Zr7NbP4N4 (P4/mmm), Nb and Zr on each other's sites, charge: 0 by ML-r²SCAN => energy to exchange two nearby atoms -0.08 eV
PdTe (palladium monotelluride) (P6_3/mmc), (Te_Pd + Pd_Te) defect complex, charge: 0 by ML-r²SCAN => energy to exchange two nearby atoms 2.56 eV
BiFeO3 (bismuth ferrite) (Pnma), (Fe_Bi + Bi_Fe) defect complex, charge: 0 by ML-r2SCAN+U => energy to exchange two nearby atoms 2.61 eV
Li2WO4 (lithium tungstate) (I-4), (W_O + O_W) defect complex, charge: 0 by ML-r²SCAN => energy to exchange two nearby atoms 10.78 eV
Dy3V4Ga3S27 (Ama2), Ga and Dy on each other's sites, charge: 0 by ML-r2SCAN+rVV10 => energy to exchange two nearby atoms 1.81 eV
ZrRu (Pm-3m), (Ru_Zr + Zr_Ru) defect complex, charge: 0 by ML-r²SCAN => energy to exchange two nearby atoms 4.67 eV
NdSb3O9 (Pnma), Nd and Sb on each other's sites, charge: 0 by ML-r²SCAN => energy to exchange two nearby atoms 4.26 eV
Y4Ag3Zn (Pmm2), (Ag_Y + Y_Ag) defect complex, charge: 0 by ML-r²SCAN => energy to exchange two nearby atoms 1.59 eV
Y2Ru2In (P4/mbm), (Ru_In + In_Ru) defect complex, charge: 0 by ML-r²SCAN => energy to exchange two nearby atoms 1.39 eV
La6SnO12 (R-3), (Sn_La + La_Sn) defect complex, charge: 0 by ML-r²SCAN => energy to exchange two nearby atoms 1.54 eV
Ga2Ag7Te5Au (P3m1), (Ag_Ga + Ga_Ag) defect complex, charge: 0 by ML-r²SCAN => energy to exchange two nearby atoms 0.13 eV
TiTa4S8 (P6_3/mmc), (Ti_Ta + Ta_Ti) defect complex, charge: 0 by ML-r²SCAN => energy to exchange two nearby atoms 0.77 eV
Ru5CuSb3 (R-3m), (Cu_Sb + Sb_Cu) defect complex, charge: 0 by ML-r²SCAN => energy to exchange two nearby atoms 1.39 eV
ordered Ge0.25Si0.75 (I-42d), (Si_Ge + Ge_Si) defect complex, charge: 0 by ML-r²SCAN => energy to exchange two nearby atoms 0.05 eV
Ge2Ru5GaB2 (P4/mbm), (Ga_Ge + Ge_Ga) defect complex, charge: 0 by ML-r²SCAN => energy to exchange two nearby atoms 0.24 eV
K2Na5AlZn4As3P3 (P-1), Na and K on each other's sites, charge: 0 by ML-r²SCAN => energy to exchange two nearby atoms 0.19 eV
Hf3WN6 (Pmn21), Hf and W on each other's sites, charge: 0 by ML-r²SCAN => energy to exchange two nearby atoms 1.65 eV
Fe3PdO (P-6m2), (Fe_Pd + Pd_Fe) defect complex, charge: 0 by ML-r²SCAN => energy to exchange two nearby atoms 0.66 eV
V7Si2Te2 (P2_1/c), (Si_Te + Te_Si) defect complex, charge: 0 by ML-r²SCAN => energy to exchange two nearby atoms 1.45 eV
CaPd4Au8 (I4/mmm), (Au_Pd + Pd_Au) defect complex, charge: 0 by ML-r²SCAN => energy to exchange two nearby atoms 0.16 eV
CuSb2Te (R-3m), (Sb_Te + Te_Sb) defect complex, charge: 0 by ML-r2SCAN+rVV10 => energy to exchange two nearby atoms 0.09 eV
Ba3Zn2Ga4 (C2/m), Ga and Zn on each other's sites, charge: 0 by ML-r2SCAN+rVV10 => energy to exchange two nearby atoms 0.04 eV
ZrSrN (Pnma), Sr and Zr on each other's sites, charge: 0 by ML-r²SCAN => energy to exchange two nearby atoms 2.17 eV
Ac2InTe (Fm-3m), In and Ac on each other's sites, charge: 0 by ML-r²SCAN => energy to exchange two nearby atoms 2.37 eV